Machine-learning estimates, not calculations

| Compound | Method | Remark | Result |
|---|---|---|---|
| cubic Yb (110)/anosovite-type Ta3N5 (001) stack | ML-r2SCAN+rVV10 | this method failed a lab check: work of separation | work of separation (WoS) 2.58 J/m2 |
| cubic BaS (100)/tetragonal BiOCl (001) stack | ML-r2SCAN+rVV10 | - | work of separation (WoS) 0.3 J/m2 |
| I4/mmm Y2BiO2(001) on P63/m Si3N4(10-10) | ML-r2SCAN+rVV10 | this method failed a lab check: work of separation | work of separation (WoS) 2.72 J/m2 |
| rutile-type IrO2 (110)/hexagonal Ta2AlC (0001) stack | ML-r2SCAN+rVV10 | - | work of separation (WoS) 5.03 J/m2 |
| Sr (001) on top of MgB-terminated aluminium diboride-type MgB2 (10−14) | ML-r2SCAN+rVV10 | this method has passed no lab check, and failed one on pairs that react | interfacial cleavage energy 1.57 J/m2 |
| L12 Ni3Si (111)/CsCl-type VTc (110) stack | ML-r2SCAN+rVV10 | - | work of separation (WoS) 5.05 J/m2 |
| CuAu-type NbIr (100)/tetragonal BaTiO3 (100) stack | ML-r2SCAN+rVV10 | this method failed a lab check: work of separation | work of separation (WoS) 3.24 J/m2 |
| Ce (111) on top of CuAl2-type Mo2B (101) | ML-r2SCAN+rVV10 | this method has passed no lab check, and failed one on pairs that react | interfacial cleavage energy 3.73 J/m2 |
| cubic V3Sb (100)/cubic PbTiO3 (100) stack | ML-r2SCAN+rVV10 | this method failed a lab check: work of separation | work of separation (WoS) 2.54 J/m2 |
| orthorhombic V3B4 (001)/orthorhombic PtGe2 (110) stack | ML-r2SCAN+rVV10 | - | work of separation (WoS) 3.58 J/m2 |
| MgCu2-type ScNi2 (100)/face-centered cubic Al (111) stack | ML-r2SCAN+rVV10 | - | work of separation (WoS) 3.83 J/m2 |
| orthorhombic CaNb2O4 (010)/orthorhombic Ag2SO4 (001) stack | ML-r2SCAN+rVV10 | - | work of separation (WoS) 1.41 J/m2 |
| cubic Nb3Ge (100)/CsCl-type TiRe (100) stack | ML-r2SCAN+rVV10 | - | work of separation (WoS) 5.78 J/m2 |
| hexagonal NbSe2 (0001)/tetragonal CaMoO4 (101) stack | ML-r2SCAN+rVV10 | this method failed a lab check: work of separation | work of separation (WoS) 0.39 J/m2 |
| Pm-3m TmIn3(100) on Pnma NiSi(001) | ML-r2SCAN+rVV10 | - | work of separation (WoS) 2.42 J/m2 |
| tetragonal Ni2B (101)/tetragonal Cu2S (101) stack | ML-r2SCAN+rVV10 | this method failed a lab check: work of separation | work of separation (WoS) 2.38 J/m2 |
| Fd-3m Mg2GeO4(110) on Fm-3m Rb2Te(110) | ML-r2SCAN+rVV10 | - | work of separation (WoS) 1.2 J/m2 |
| tetragonal Ba2OTe (001)/hexagonal MoS2 (0001) stack | ML-r2SCAN+rVV10 | - | work of separation (WoS) 0.36 J/m2 |
| I4/mcm Ta2Ni(110) on Pm-3m BaNbO3(110) | ML-r2SCAN+rVV10 | - | work of separation (WoS) 2.78 J/m2 |
| P6/mmm YCu5(11-21) on P63/mmc MnTe(10-12) | ML-r2SCAN+rVV10 | this method failed a lab check: work of separation | work of separation (WoS) 1.67 J/m2 |
| P3121 BaZnO2(10-12) on P-4m2 AlInAs2(100) [zincblende (110)] | ML-r2SCAN+rVV10 | - | work of separation (WoS) 2.1 J/m2 |
| tetragonal Ta2Ni (110)/t-ZrO2 (001) stack | ML-r2SCAN+rVV10 | this method failed a lab check: work of separation | work of separation (WoS) 3.11 J/m2 |
| cubic GaSb (110)/β-BeO2H2 (001) stack | ML-r2SCAN+rVV10 | - | work of separation (WoS) 0.46 J/m2 |
| monoclinic Hf2Te (001)/cubic YB12 (100) stack | ML-r2SCAN+rVV10 | - | work of separation (WoS) 1.79 J/m2 |
| cubic Ir (111)/tetragonal LaOF (101) stack | ML-r2SCAN+rVV10 | this method failed a lab check: work of separation | work of separation (WoS) 1.26 J/m2 |
| Ba (110) on top of fluorite-type CaF2 (110) | ML-r2SCAN+rVV10 | this method failed a lab check: a work of adhesion's change between two substrates | interfacial cleavage energy 0.44 J/m2 |
| cubic SrCl2 (111)/cubic CdSe (110) stack | ML-r2SCAN+rVV10 | - | work of separation (WoS) 0.36 J/m2 |
| I4/mcm Ta2B(101) on Fm-3m LiF(100) | ML-r2SCAN+rVV10 | this method failed a lab check: work of separation | work of separation (WoS) 0.89 J/m2 |
| orthorhombic V3B4 (001)/hexagonal Zr (0001) stack | ML-r2SCAN+rVV10 | - | work of separation (WoS) 4.95 J/m2 |
| α-Ga (100)/rhombohedral RbLaO2 (0001) stack | ML-r2SCAN+rVV10 | this method failed a lab check: work of separation | work of separation (WoS) 0.4 J/m2 |
| cubic TaN (100)/scheelite HfGeO4 (001) stack | ML-r2SCAN+rVV10 | this method failed a lab check: work of separation | work of separation (WoS) 1.79 J/m2 |
| rhombohedral Sb (0001)/cubic K2PtCl6 (111) stack | ML-r2SCAN+rVV10 | this method failed a lab check: work of separation | work of separation (WoS) 0.27 J/m2 |